# Properties predicted by machine learning for real and hypothetical materials (not calculations)

[ML-DFT-r2SCAN] Te [I41/amd], dilute W impurity: impurity solution energy relative to its pure element = 1.84 eV
[ML-DFT-r2SCAN] Ga [Fm-3m], dilute Mn impurity: impurity solution energy relative to its pure element = -0.29 eV
[ML-DFT-r2SCAN] Zn [P63/mmc], dilute Ni impurity: impurity solution energy relative to its pure element = -0.16 eV
[ML-DFT-r2SCAN] A15 Mo, dilute Pt impurity: impurity solution energy relative to its pure element = -0.48 eV
[ML-DFT-r2SCAN] W [Pm-3n], dilute Sc impurity: impurity solution energy relative to its pure element = 0.52 eV
[ML-DFT-r2SCAN] Mg [I4/mmm], dilute Ga impurity: impurity solution energy relative to its pure element = -0.26 eV
[ML-DFT-r2SCAN] Ca [Im-3m], dilute Mg impurity: impurity solution energy relative to its pure element = 0.31 eV
[ML-DFT-r2SCAN] Ir [Fm-3m], dilute P solute: impurity solution energy relative to its pure element = 1.24 eV
[ML-DFT-r2SCAN] bcc La, dilute Ga impurity: impurity solution energy relative to its pure element = -0.82 eV
[ML-DFT-r2SCAN] Sr [Im-3m], dilute Se impurity: impurity solution energy relative to its pure element = -2.68 eV
[ML-DFT-r2SCAN] face-centered cubic Ag, dilute Al impurity: impurity solution energy relative to its pure element = -0.16 eV
[ML-DFT-r2SCAN] bcc Nb, dilute Ag impurity: impurity solution energy relative to its pure element = 0.70 eV